| compound | space group | method | density of states at the Fermi energy [per eV per atom] |
|---|---|---|---|
| Sr4La6Zn15Ga10Ni5 | Pnma | ML-r2SCAN | 0.427 |
| Sr2NpPuN4 | P2/m | ML-r2SCAN | 0.131 |